Surrogate-model predictions

Oxygen hopping between interstitial positions in 3C-SiC (doubly positive) was studied in ML-estimated r2SCAN meta-GGA, where its migration barrier equals 3.59 eV.

Interstitial cobalt neighboring interstitial chromium in monoclinic HfO2 was studied in ML-predicted HSE06 hybrid DFT (remark: shallow levels aren't counted), where its (2−/3−) level relative to the valence band maximum equals 5.65 eV.